Neither calculated nor measured, every value below is a machine-learned model's estimate of what the named method would find. Some random noise has been added.

What does ML-predicted HSE06 give for the defect binding energy (pair and separate parts all uncharged, positive means bound) of interstitial B and N on the S sublattice in adjacent positions in the WS2 (P63/mmc) lattice? 2.7 eV.
The ML-predicted HSE06 binding energy for the nearest-neighbour pair of the Bi-on-O substitution and P at a site normally held by O in anatase TiO2 (remark: all defects neutral) is 1.5 eV.
Here the pair binding strength (energy by which the neutral pair lies below its separate neutral constituents) for zinc-blende ZnSe in which a vacant Se site has captured a single Na interstitial is given by ML-predicted HSE06 as 1.9 eV.
Evaluating the binding energy (energy released when two neutral defects form a neutral pair) for a single Cu interstitial immediately neighbouring substitutional Bi in diamond with ML-predicted HSE06 gives 0.9 eV.
Within the ML-predicted HSE06 approximation, the neutral complex binding energy for a complex of Bi substituting for O and the Re_Al substitutional defect at nearest-neighbour separation in LaAlO3 takes the value 0.70 eV.
